Estimates, from a fitted model

# ML-estimated bandgap [eV]; ML-estimated static dielectric constant; ML-estimated volume per atom [Å³]
Sr2Ca2As2O: 1.6 23.6 24.6
Al0.55In0.45N: 3.0 10.2 12.39
Y12GeO20 (I23, no. 197): 5.8 14.4 14.08
ScZn1.8Cd1.2N3 (P6_3/mmc, no. 194): 1.6 25.1 12.49
Bi2CoIrO6: 1.0 25.6 13.07
ScCu0.4Sr0.6Ca0.05O2: 3.0 15.1 13.19
Rb3Eu2S4: 1.8 9.1 31.6
Cd0.96Hg0.04Se: 1.5 10.1 28.1
EuTm2S4: 1.8 14.1 23.5
Zr0.96Ti0.04O2 (P2_1/c, no. 14): 4.8 23.1 11.54
Na2MgSi4Bi2O12F2: 4.2 13.2 12.59
Cd0.5Hg0.5Te: 0.38 15.1 33.8
Ba3Si2Ag2Se8 (I-43d): 2.4 12.0 27.4
RbErTeO (P4/nmm, no. 129): 2.8 12.5 26.0
Li2Nb4O11 (Cc, no. 9): 3.8 33.0 11.33
Fe2GaP3O12: 2.8 8.7 11.89
KBeAs: 1.6 9.6 22.8
Rb8CdFe6O11: 2.2 9.6 19.31
As0.9P0.1S: 2.3 11.3 25.6
Pr0.72Ca0.28MnSe3: 0.8 19.5 23.5
MgPtS3: 1.4 12.3 18.65
NaMnW2O8: 2.4 14.8 12.07
BiCa1.88Sr0.12VO6: 3.0 13.3 14.80
CuAl0.39Ga0.61Te2: 1.5 11.0 27.0